Ga2CuSi2N5(010) slab [Cc], from the bulk band edges by ML-HSE06 hybrid DFT → ionization energy 5.5 eV
HfMg2O4 [C2/m], Mn dopant on a Hf site by ML-r2SCAN with HSE06 band edges (remark: further charges may be stable) → transition level above valence band (0/-1) 2.7 eV
Ca4TeO3 [Pm-3m], (100) surface by ML-r2SCAN meta-GGA → surface energy 0.5 J/m2
film of largely disordered Sr3Lu on a-Al2O3, with 4.5 interfacial O atoms per nm² by ML-r2SCAN meta-GGA (remark: a learned potential made the glass; this method failed a lab check) → effective work function 3.1 eV
amorphous La-doped ZrO2 (7 cation % La) by ML-r2SCAN+rVV10 (remark: a learned potential made the glass) → Young's modulus 135 GPa
amorphous As4Se49S43Te4 by ML-r2SCAN with HSE06's shift (remark: a learned potential made the glass; this method failed a lab check) → estimated Tauc gap 1.6 eV
AlAs1−xSbx (x = 0.1875)/AlP heterostructure (substrate: GaAs(001)) by ML-HSE06 with spin–orbit coupling (remark: this method failed a lab check) → electron barrier from the first layer into the second -0.4 eV
Zr3Y2Ge4(100) slab [P21/c] by ML-r2SCAN meta-GGA → adsorption energy of O by r2SCAN -2.4 eV
Nd2SiO5 [Cmc21] by ML-r2SCAN meta-GGA → electronic permittivity 3.6
KRbCa2Gd4Ga2Ti2O16 [Cmm2] by ML-HSE06 hybrid DFT → estimated band gap 4.4 eV
amorphous Ga97Hf3 oxide by ML-r2SCAN+rVV10 (remark: a learned potential made the glass) → Young's modulus 120 GPa
Zn4MgO10 [Amm2] by ML-HSE06, on the structure from r2SCAN+U → electronic permittivity 3.2
monolayer PtTe2 on V(110) by ML-r2SCAN+rVV10 → unrelaxed work of separation 2.2 J/m²
a-Si28.9Sc4.8Ta1.5Al1.5O48.9N14.6 by ML-r2SCAN meta-GGA (remark: a learned potential made the glass) → estimated gap with tail states 3.2 eV
a-Zr-Ba-La-O (cation ratio Zr:Ba:La = 51:29:20) by ML-r2SCAN+rVV10 (remark: a learned potential made the glass) → density 5.5 g/cm³
Dy2SrO4 [Cmcm] by ML-r2SCAN meta-GGA → static dielectric constant 19
Pt2Y3Ge4 [C2/m] by ML-r2SCAN meta-GGA → plasma frequency 3.2 eV
I-42d ZnGeP2(100) on I-4 ZnGa2S4(100) by ML-r2SCAN+rVV10 with HSE06 band edges → valence offset (film less substrate) 1.3 eV
Fm-3m HfO2(111) on Fm-3m Rb2TeCl6(111) by ML-r2SCAN+rVV10 (remark: this method failed a lab check) → work of separation 0.4 J/m²
cubic CdTe (100)/trigonal HfSe2 (0001) heterostructure by ML-r2SCAN+rVV10 with HSE06 band edges → valence offset (film less substrate) 0.7 eV
monolayer WSe2/ZrC (100) interface by ML-r2SCAN+rVV10 → unrelaxed work of separation 0.5 J/m²
beta-Hf, isolated Ru impurity by ML-r2SCAN meta-GGA → heat of solution from its element -0.3 eV
ZrLa2N2Te2 [I4/mmm] by ML-r2SCAN meta-GGA → hole mass 0.4 m_e
cubic YRh2 (100)/orthorhombic Ca3AsN (100) junction by ML-r2SCAN+rVV10 (remark: this method failed a lab check) → work of separation 2.1 J/m²
film of a-Y0.6Si0.4O1.7 on monolayer MoS2 by ML-r2SCAN with hybrid band edges (remark: a learned potential made the glass; this method failed a lab check) → electron barrier 3.2 eV
Cu4S3Se [Pmn21] by ML-r2SCAN meta-GGA → formation energy -0.2 eV/atom
c-BN (001) contacted by LaZn5 by ML-r2SCAN with HSE06 band edges (remark: this method failed a lab check) → electron barrier 3.3 eV
InAs1−xSbx (x = 0.125)/MgS1−xTex (x = 0.375) heterostructure (substrate: InP(110)) by ML-HSE06 with spin–orbit coupling (remark: this method failed a lab check) → electron barrier from the first layer into the second 1.3 eV
Sr2Ta2Al2Ag4TeS11 [C2] by ML-DD-r2SCANH with spin-orbit coupling → estimated band gap 2.6 eV
amorphous Zr43La31Fe20Ti6 oxide by ML-r2SCAN+rVV10 (remark: a learned potential made the glass) → Young's modulus 105 GPa
Ruddlesden–Popper Zr2Ba3O7, Nb dopant on a Zr site, in the growth limit that most favours this defect by ML-r2SCAN with HSE06 band edges (remark: further charges may be stable) → formation energy with Fermi level in mid gap -0.8 eV
amorphous tin-germanium-silicon-tellurium (15 at.% Sn, 26 at.% Ge, 7 at.% Si and 52 at.% Te) by ML-r2SCAN with HSE06's shift (remark: a learned potential made the glass; this method failed a lab check) → estimated Tauc gap 0.5 eV